# Predictions of a model fitted to DFT for known or invented materials (not calculations)

[ML-r2SCAN+rVV10] Cd(OH)F (P212121): E_form = -1.69 eV per atom
[ML-DFT (r2SCAN)] Sc5RhNi6 (Immm, no. 71): E_form = -0.53 eV per atom
[ML-r2SCAN+rVV10] Mg4RbSbP4 (P-1, no. 2): E_form = -0.65 eV per atom
[ML-DFT (r2SCAN)] Cd7Zn8SnSe8S8 (P1): E_form = -0.79 eV per atom